# Predictions of a model fitted to DFT for known or invented materials (not first-principles results)

According to ML-r2SCANh, triclinic SrZr6O13 (No. 2) has a static dielectric constant of 19.1.